Surrogate-model predictions

estimated HSE06 gives Al occupying one In site with substitutional Be on the In site as its nearest neighbour in bixbyite In2O3 (Ia-3) a pair binding energy (Al_In(0) + Be_In(0) → Al_In–Be_In(0)) of 0.15 eV.
estimated HSE06 predicts that O occupying one N site and one Nb atom in place of a host B atom side by side in bulk hexagonal BN (remark: shallow levels aren't counted) has a transition level for 0/-1 relative to the VBM of 3.97 eV.
ML-estimated HSE06 predicts that the C_Ti-Li_Sr complex in tetragonal SrTiO3 (I4/mcm) has a E_B (neutral) of 0.44 eV.
surrogate HSE06 gives the Ge_Si-O_C complex in 3C-SiC a neutral binding energy of 0.31 eV.